Estimates, from a fitted model

# ML-estimated bulk modulus B [GPa]; ML-estimated thermal conductivity [W/m·K]
BaCrH2O5: 40.4, 1.75
BiO19P7 (P-6c2): 48.7, 2.38
TaGa (P-62m, no. 189): 184, 16.9
LaMn0.71Ga0.29O3: 156, 2.75
GaCaO2: 100, 6.2
PrCu1.0212Pt0.0888Rh2: 131, 19.2
Zn6CrP5: 80, 3.06
ErAsO4: 144, 9.2